These notes report only estimates from a machine-learned model of what the named methods would give, not calculations or measurements. Some random noise has been added.

Note that the ML-predicted HSE06 binding energy (energy released when two neutral defects form a neutral pair) for SiGe (F-43m) containing a single Na atom replacing Si and H at a site normally held by Ge as nearest neighbours is 2.8 eV.
Method: ML-predicted HSE06; property: pairing energy (isolated neutral defects minus neutral pair, positive if bound); structure: the Ag_i defect as a nearest neighbour of substitutional Ca on the Si site in silicon; value: 3.01 eV.
System: the Mn-on-Si substitution next to a single H interstitial in SiGe, ordered as zinc blende (the real alloy is random); functional: ML-predicted HSE06; binding energy (energy released when two neutral defects form a neutral pair): about 2.3 eV.
Note that the ML-predicted HSE06 defect binding energy (pair and separate parts all uncharged, positive means bound) for a pair of adjacent defects in SiGe comprising Ta at a site normally held by Ge and the Mn-on-Si substitution is 2.8 eV.
When the first-neighbour pair formed by As on the Ge sublattice and one Li atom in an interstitial position in germanium is treated with ML-predicted HSE06, the neutral-state binding energy is about 0.47 eV.
Question: For SiGe containing S at a site normally held by Ge and an extra Na atom between lattice sites as nearest neighbours, what is the defect-pair binding energy (all species neutral, positive for attraction) in ML-predicted HSE06? Answer: 0.9 eV.
System: the Zn_i defect added to a monovacancy with three P substituted in its first shell in silicon; functional: ML-predicted HSE06; neutral-interstitial binding energy: 5.3 eV.
Entry for an interstitial vanadium atom and the Al-on-Si substitution on neighbouring sites in SiGe (F-43m): ML-predicted HSE06 pair binding strength (energy by which the neutral pair lies below its separate neutral constituents) = 1.8 eV.
The ML-predicted HSE06 value of the defect-pair binding energy (all species neutral, positive for attraction) for an interstitial Ru atom with Mg on the Ge sublattice as its nearest neighbour in germanium is 1.88 eV.
If you need the total binding energy (fully separated minus clustered, neutral charge states throughout) for a vacancy decorated with three N and one P on adjacent substitutional sites in germanium, ML-predicted HSE06 gives 6.8 eV.
In ML-predicted HSE06, the pair dissociation energy (energy needed to split the neutral pair into isolated neutral defects) associated with the Li_i defect adjacent to a vacant Ge site in SiGe is 1.0 eV.
